This document contains no calculations or measurements, only machine-learned estimates of what each named method would give. Some random noise has been added.

Result for a single O interstitial in the interfacial region of LaH2/Si(111) (remark: an idealized interface), ML-predicted r2SCAN level, dopant segregation energy: about -2.3 eV.
The ML-predicted r2SCAN functional places the segregation energy (dopant energy at the best interface site minus that inside the semiconductor) for substitutional Ge in the interfacial region of RhSb/Si(001) (remark: an idealized interface) at -0.26 eV.
For the Ga_Si substitutional defect at the interface that Si(110) forms with VGe2 (remark: an idealized interface), we find the ML-predicted r2SCAN segregation energy to be -0.7 eV.
The ML-predicted r2SCAN number for the segregation energy per atom (most stable interface position minus a position inside the semiconductor) of a substitutional Te atom at the boundary between Si(111) and a film of ErS (remark: an idealized interface) is about -2.21 eV.
Q: What is the ML-predicted r2SCAN dopant segregation energy for Nb at an interstitial site at the interface of ScGe (CrB type) on Ge(111) (remark: an idealized interface)? A: -2.5 eV.
For one B atom in place of a host Si atom at the SiGe(110) face beneath a layer of Sn (remark: an idealized interface), the dopant segregation energy (best interface site relative to the semiconductor interior, negative if the interface is preferred) at the ML-predicted r2SCAN level of theory is -0.4 eV.
We consider Au at an interstitial site at the Hf5Si3/Si(111) interface (remark: an idealized interface), for which the ML-predicted r2SCAN best-site segregation energy (interface minus semiconductor interior) is -1.8 eV.
We report the ML-predicted r2SCAN best-site segregation energy (interface minus semiconductor interior) for one Pd atom in an interstitial position placed at the HfSi-on-Ge(110) interface (remark: an idealized interface) as -2.3 eV.
For P on a host lattice site at the interface of Si(111) with an overlayer of ScPt3 (remark: an idealized interface), we find the ML-predicted r2SCAN segregation energy (best interface site versus semiconductor bulk, negative values favour pile-up) to be -0.7 eV.
Going by ML-predicted r2SCAN, the segregation energy (minimum dopant energy over interface sites minus its energy within the semiconductor) for one Te atom in place of a host Si atom sitting between the Hf (hcp) film and the Si(001) surface (remark: an idealized interface) should be -2.3 eV.
ML-predicted r2SCAN | RhSi (FeSi type) on Ge(001) with an extra Mn atom between lattice sites at the interface (remark: an idealized interface) | dopant segregation energy (positive if the dopant prefers the semiconductor interior to every interface site) | -2.2 eV
When the Nb3Rh/SiGe(110) interface with a substitutional In atom (remark: an idealized interface) is treated with ML-predicted r2SCAN, the dopant segregation energy is about -1.4 eV.
System: the ErSi/SiGe(001) heterointerface hosting Cu at an interstitial site (remark: an idealized interface); functional: ML-predicted r2SCAN; best-site segregation energy (interface minus semiconductor interior): -2.14 eV.
System: an extra Na atom between lattice sites at the interface of Pd (fcc) on SiGe(110) (remark: an idealized interface); functional: ML-predicted r2SCAN; segregation energy per dopant atom: about -2.1 eV.
